Crystal & Method & Remark & Modulus of elasticity [GPa] \\
\hline
melt-quenched amorphous SiB:H (56 at.% Si, 18 at.% B and 26 at.% H, 2.341 g/cc) & ML-r²SCAN+rVV10 & a learned potential made the glass & 117 \\
melt-quenched amorphous In$_{19.2}$Ga$_{17.6}$Zn$_{4.1}$O$_{59.2}$ & ML-r²SCAN+rVV10 & a learned potential made the glass & 110 \\
melt-quenched amorphous Zr$_{19.4}$Hf$_{10.5}$Al$_{4.1}$O$_{66}$ & ML-r²SCAN+rVV10 & a learned potential made the glass & 144 \\
melt-quenched amorphous Ta$_{19.7}$Ba$_{15.5}$O$_{64.8}$ & ML-r²SCAN+rVV10 & a learned potential made the glass & 56 \\